Calculated results with some random noise added

Compound & Symmetry & Case & Functional & Remark & Result \\
\hline
rutile SnO$_2$ & - & $\mathrm{Cu_{i}}$ diffusion, charge state +2, unpaired electrons: 1 & approximate r²SCAN & - & [0 0 1] migration barrier 0.23 eV \\
α-quartz SiO2 & P3221 & S on O's site & approximate HSE & S_O(+2) may not be converged; the host may rearrange around S_O(+2) & double donor level (2+/1+) above E$_v$ 0.14 eV \\